BaGd₄O₇ (Pmn2₁) was studied in ML-r²SCAN+rVV10, where its hole effective mass m_p* equals 4.7 m_e.